## AgMg₂F₅ (silver magnesium fluoride) [Cmcm, orthorhombic], (0 4 1) surface plane
ML-DFT-r2SCAN results
surface energy γ: 0.58 J m-2

## Ag₂CuO₆Se₂ [C2/m, monoclinic], neutral oxygen vacancy, O-rich
ML-r2SCAN+U results
formation energy E_f: 1.98 eV

## KBr(001)/Co(0001) interface
ML-r2SCAN+rVV10 with HSE06 band edges results
n-SBH: 2.26 eV

## Si6I16BrN [P21]
ML-r2SCAN+rVV10 results
hole effective mass m_h*: 6.4 m_0

## Ca(111) on Hf-ended SrHfO3(010) (orthorhombic perovskite structure)
ML-r2SCAN+rVV10 with HSE06 band edges results
n-SBH: 0.81 eV

## AlTi₄N₃(0001) [P6₃/mmc]/Gd₂BiO₂(103) [I4/mmm] interface
ML-r2SCAN+rVV10 results
remark: this method failed a lab check
work of separation: 2.67 J m-2

## β-Al₀.₇₅In₀.₅Ga₀.₇₅O₃/β-AlGa₀.₇₅In₀.₂₅O₃ heterostructure grown on β-AlGaO₃(010)
an ML model of a dielectric-dependent hybrid with spin–orbit coupling results
remark: this method failed a lab check
conduction band step from the first layer to the second layer: 0.76 eV

## diamond-structured C(110)/CuPd(110) interface
ML-r2SCAN+rVV10 results
remark: this method failed a lab check
work of separation: 3.78 J m-2

## La₀.₆₂Hf₀.₂₇Ba₀.₁₁O₁.₂₉₁N₀.₁₉₃ glass
ML-DFT-r2SCAN results
remark: a learned potential made the glass
zero-frequency dielectric constant: 23.2

## C₂₆H₁₆N₈O₂ [P6̄, hexagonal]
ML-DFT-HSE06 results
remark: without LO-TO splitting
highest phonon wavenumber at q = 0 (without LO–TO splitting): 3325 cm⁻¹

## amorphous Al39Y36As25 oxide
ML-DFT-HSE06 results
remark: a learned potential made the glass
estimated band gap E_g including band-tail states: 5.04 eV

## CdZn₂Se₃ (cadmium zinc selenide) [Cc, monoclinic], lithium substitutional on cadmium
an ML model of the study of a defect (r2SCAN+rVV10, against HSE06's band edges, with one trapped carrier's self-interaction removed) results
remark: further charges may be stable
defect formation energy (DFE) with E_F at the center of the band gap, under defect-favoring growth conditions: 0.07 eV

## Ru(0001) [P6₃/mmc]/CeO₂(110) [Fm3̄m] interface
ML-r2SCAN+rVV10 results
remark: this method failed a lab check
work of separation: 1.83 J m-2

## Ti/CdS(0001) interface
ML-DFT-r2SCAN results
interfacial energy σ: -1.93 J m-2

## Ac₄IIrSSe(0001) surface [P3m1, trigonal]
ML-DFT-r2SCAN results
surface energy γ: 0.35 J m-2

## 50La₂O₃–50Al₂O₃ glass (mol%)
ML-r2SCAN+rVV10 results
remark: a learned potential made the glass
mass density (ρ): 4.96 g/cm3